Surrogate-model predictions

ML-r2SCAN+rVV10 predicts that Pnma Fe3C(010) on Pmc21 AlGaN2(010) [wurtzite (10-10)] (remark: this method failed a lab check: work of separation) has an interfacial work of separation of 2.8 J m⁻².
ML-r2SCAN+rVV10 predicts that Cmcm ZrSi(010) on P213 ZrOS(100) (remark: this method failed a lab check: work of separation) has an interfacial work of separation of 1.3 J m⁻².
ML-r2SCAN+rVV10 predicts that tetragonal YB4(100) grown on cubic ZnSe(111)B (remark: this method failed a lab check: work of separation) has an interfacial work of separation of 1.4 J m⁻².
ML-r2SCAN+rVV10 gives Zr(0001)/TiO2-ended cubic perovskite-structured SrTiO3(001) (remark: this method failed a lab check: a work of adhesion's change between two substrates) an interfacial work of separation of 2.8 J m⁻².
ML-r2SCAN+rVV10 predicts that TaN(10-10) (P-6m2) grown on bcc Nb(110) has an interfacial work of separation of 3.9 J m⁻².
ML-r2SCAN+rVV10 gives P4/nmm ZrS(001) on R-3m BaSiF6(10-10) (remark: this method failed a lab check: work of separation) an interfacial work of separation of 0.4 J m⁻².
ML-r2SCAN+rVV10 predicts that hexagonal Ti2GaC(0001) grown on MoSi2-type OsAl2(001) (remark: this method failed a lab check: work of separation) has an interfacial work of separation of 3.9 J m⁻².
ML-r2SCAN+rVV10 predicts that cubic Fe(110) grown on wurtzite CuI(10-10) (remark: this method failed a lab check: work of separation) has an interfacial work of separation of 1.7 J m⁻².
ML-r2SCAN+rVV10 gives hexagonal Ti(10-11) grown on cubic MgPd(111) an interfacial work of separation of 3.6 J m⁻².
ML-r2SCAN+rVV10 gives tetragonal NbAs(101) grown on 4H SiC(10-10) (remark: this method failed a lab check: work of separation) an interfacial work of separation of 2.7 J m⁻².
ML-r2SCAN+rVV10 predicts that hexagonal Mg(10-11) grown on cubic Xe(110) (remark: this method failed a lab check: work of separation) has an interfacial work of separation of 0.1 J m⁻².
ML-r2SCAN+rVV10 predicts that tetragonal BaTiO3(100) grown on cubic TiPtGe(100) has an interfacial work of separation of 1.8 J m⁻².
ML-r2SCAN+rVV10 predicts that B2 HoMg(110) grown on C-type Tm2O3(110) (remark: this method failed a lab check: work of separation) has an interfacial work of separation of 2.7 J m⁻².
ML-r2SCAN+rVV10 predicts that P4/nmm LaSF(001) on Cmce LaOS(111) has an interfacial work of separation of 0.6 J m⁻².
ML-r2SCAN+rVV10 predicts that monoclinic CoGe(110) grown on trigonal La2O2S(0001) (remark: this method failed a lab check: work of separation) has an interfacial work of separation of 1 J m⁻².
ML-r2SCAN+rVV10 gives tetragonal Sm2O2Te(101) grown on orthorhombic Sr2Ta2O7(010) an interfacial work of separation of 1.1 J m⁻².